Machine-learning estimates, not calculations

Mn on Al's site next to Zr on Al's site in sapphire (Al2O3) was studied in ML-HSE06 (remark: shallow levels aren't counted), where its +1/0 thermodynamic level (from VBM) equals 2.91 eV.
K at an interstitial site and Cl on the O sublattice on neighbouring sites in bixbyite Sc2O3 was studied in ML-HSE06 (remark: shallow levels aren't counted), where its transition level below conduction band (+4/+2) equals 5.59 eV.
Ge at a site normally held by Si with Pd on the Si sublattice as its nearest neighbour in silicon was studied in ML-HSE06, where its binding energy (positive if they attract) (Ge_Si(0) + Pd_Si(+2) → Ge_Si–Pd_Si(+2)) equals 0.04 eV.
The first-neighbour pair formed by the Co_i defect and a single O vacancy in ceria (CeO2) (Fm-3m) was studied in surrogate HSE06 (remark: shallow levels aren't counted), where its transition level above valence band (+2/+1) equals 2.67 eV.
Within ML-predicted HSE06, the first-neighbour pair formed by a single P atom replacing O and an interstitial O atom in m-HfO2 (remark: shallow levels aren't counted) is found to have a position of the +3/+1 level above the VBM of 2.67 eV.
The nearest-neighbour configuration of Hf occupying one Al site and Ge substituting for Al in zinc-blende AlAs was studied in estimated HSE06, where its complex binding energy with E_F at the valence band's top equals -0.29 eV.
Within estimated HSE06, carbon at a gallium site paired with copper substituting for gallium in zinc-blende GaAs (remark: shallow levels aren't counted) is found to have a ε(0/-1) − E_V of 0.29 eV.
An extra, interstitial Cu atom beside a Ti atom occupying a Ga site in zinc-blende GaP was studied in ML-predicted HSE06, where its pair binding energy (Ti_Ga(-1) + Cu_i(+1) → Ti_Ga–Cu_i(0)) equals 0.87 eV.
Within ML-HSE06, a vacancy on the Hf sublattice and the La-on-Hf substitution side by side in hafnon, HfSiO4 is found to have a complex binding energy for total charge -1 of 0.55 eV.
Within estimated HSE06, the Fe_W-Mg_W pair in 2H-WSe2 is found to have a stabilization energy of the pair in Fe_W(0) + Mg_W(-2) → Fe_W–Mg_W(-2) of 0.1 eV.
Within surrogate HSE06, a complex of the N interstitial and Fe occupying one Al site at nearest-neighbour separation in wurtzite AlN is found to have a complex binding energy with E_F at mid-gap of 1.05 eV.
P_i(+5) in wurtzite GaN was studied in estimated HSE06, where its rate-limiting migration barrier equals 2.52 eV.